Estimates, from a fitted model

ML-estimated polycrystalline Young's modulus [GPa]:
K₂Mo₂Pb₄S₁₁: 30.3
Yb₂PrTaO₇: 206
Fe₀.₀₃Ti₀.₉₇: 118
P6/mmm HoCo₂.₉₄Ca₀.₀₆O₂: 178
OAs: 27.1
C₃Cr₂Y₁.₂Er₀.₈: 195
Fe0.1Ta0.9: 208
CaNiSnO₄: 169
SrCuSe₀.₀₅O₁.₉₅: 141
CdGe2Lu2: 130
Si₂N₁.₈₅Al₀.₁₅O: 221
H2C4S2O3: 17.1
P4/mmm Sc2GaHg: 107
Sr₄Ce₃SnN₈: 147
Ta0.2Fe0.8: 246
Pt4.3Rh1.7: 226